Machine-learning estimates, not calculations

When the K_Si–Mg_Si pair in beta-silicon nitride is calculated with surrogate HSE06, the binding energy (positive if they attract) (K_Si(-3) + Mg_Si(-2) → K_Si–Mg_Si(-5)) is -2.14 eV.
When Ga on Si's site next to Zn on Si's site in α-quartz SiO2 in P3221 is calculated with surrogate HSE06, the binding energy (positive if they attract) (between neutral defects) is 1.29 eV.
We ran estimated HSE06 on the B_Ca–Ga_F pair in cubic calcium fluoride in Fm-3m and found that its binding energy (positive if they attract) (B_Ca(+1) + Ga_F(-1) → B_Ca–Ga_F(0)) is 3.18 eV.
We ran surrogate HSE06 on the Sc_Si–Ni_i pair in diamond cubic silicon and found that its binding energy (positive if they attract) (between neutral defects) is 0.72 eV.
We ran surrogate HSE06 on the Be_i–K_i pair in wurtzite gallium nitride and found that its binding energy (positive if they attract) (Fermi level at mid-gap) is -0.72 eV.
When the S_O–Zr_Al pair in alpha-aluminum oxide in R-3c is calculated with ML-estimated HSE06, the binding energy (positive if they attract) (S_O(0) + Zr_Al(-1) + e⁻ → S_O–Zr_Al(-2)) is 0.72 eV.
When the V_Ga–V_In pair in CuAu-type In0.5Ga0.5As (an ordered alloy) is calculated with ML-predicted HSE06, the binding energy (positive if they attract) (Fermi level at the conduction band's bottom) is 0.24 eV.
When the Ba_C–N_C pair in cubic carbon in Fd-3m is calculated with ML-estimated HSE06, the binding energy (positive if they attract) (Fermi level at the valence band's top) is 1.38 eV.
We ran ML-estimated HSE06 on the Ba_Hf–Co_i pair in monoclinic ordered Hf0.5Zr0.5O2 in Pc (an ordered alloy) and found that its binding energy (positive if they attract) (Ba_Hf(-2) + Co_i(+3) → Ba_Hf–Co_i(+1)) is 1.49 eV.
When the Ba_Zn–Si_Zn pair in B4 zinc oxide is calculated with estimated HSE06, the binding energy (positive if they attract) (Fermi level at mid-gap) is 0.23 eV.
We ran ML-HSE06 on the Fe_Mo–V_Mo pair in molybdenite (molybdenum disulphide) in P63/mmc and found that its binding energy (positive if they attract) (Fermi level at the valence band's top) is 0.1 eV.
When the Mg_Zr–Y_Zr pair in m-zirconium dioxide is calculated with surrogate HSE06, the binding energy (positive if they attract) (Mg_Zr(0) + Y_Zr(-1) → Mg_Zr–Y_Zr(-1)) is 0.44 eV.
We ran ML-HSE06 on the La_Ga–Sn_Ga pair in zinc-blende gallium phosphide and found that its binding energy (positive if they attract) (Fermi level at the valence band's top) is 0 eV.
When the As_Se–Si_Se pair in zinc-blende ZnSe is calculated with ML-HSE06, the binding energy (positive if they attract) (between neutral defects) is 0.74 eV.
We ran estimated HSE06 on the Zn_Ge–Cr_i pair in diamond-cubic germanium in Fd-3m and found that its binding energy (positive if they attract) (Zn_Ge(-2) + Cr_i(+2) → Zn_Ge–Cr_i(0)) is 1.47 eV.
We ran ML-HSE06 on a defect pair of an interstitial Co atom and an interstitial vanadium atom in polar orthorhombic hafnia in Pca21 and found that its binding energy (positive if they attract) (Co_i(-1) + vanadium_i(-3) → Co_i–vanadium_i(-4)) is 0.42 eV.